Estimates only: a machine-learned model predicted what each named method would give, and no value below is a calculation or measurement. Some random noise has been added.

Estimated binding energy (positive if they attract) (between neutral defects) for As on N's site next to vanadium on Al's site in wurtzite AlN (P63mc) (ML-estimated hybrid DFT (HSE06)): about 1.3 eV.
The ML-estimated DFT (r2SCAN) value of the interface segregation energy (lowest-energy interface site minus semiconductor bulk site) for a single manganese interstitial at the plane of contact between IrGe and silicon(111) (remark: an idealized interface) is -1.4 eV.
ML-estimated hybrid DFT (HSE06) puts the binding energy (positive if they attract) (between neutral defects) for a vacancy of Zn next to Si on O's site in wurtzite ZnO (P63mc) at about 6.4 eV.
The ML-estimated hybrid DFT (HSE06) number for the Eb for neutral pair from neutral constituents (> 0 is attractive) of Br on O's site next to W on Al's site in rhombohedral LaAlO3 (R-3c) is 0.3 eV.
The ML-estimated hybrid DFT (HSE06) number for the E_bind (positive means attraction) for neutral pair from neutral constituents of N on O's site next to Zr on Sn's site in alpha-SnO (P4/nmm) is 0.8 eV.
Applied to an interstitial chromium atom held at the vacancy-dopant cluster SeV in diamond cubic Si (Fd-3m), ML-estimated hybrid DFT (HSE06) gives the interstitial binding energy (relative to the existing neutral cluster and a distant neutral interstitial, positive if bound) as 2.3 eV.
Question: For Fe2P-type palladium silicide (11-21) coated with iridium(111), with zirconium at an areal density of 3.8 nm^-2 at the boundary (remark: this method has passed no lab check, and failed one on pairs that react), what is the work of separation after relaxation in ML-estimated r2SCAN+rVV10? Answer: 3.66 J/m^2.
In ML-estimated DFT (r2SCAN), the interface segregation energy (lowest-energy interface site minus semiconductor bulk site) associated with substitutional antimony on the Si site at the plane of contact between a-Sn0.6Zn0.4O1.6 and silicon(001) (remark: an idealized interface; a learned potential made the glass) is -1.1 eV.
The interfacial dopant segregation energy that ML-estimated DFT (r2SCAN) assigns to the bismuth-on-Si substitution at the buried interface of Nb3Ir-covered silicon(111) (remark: an idealized interface) is about -0.9 eV.
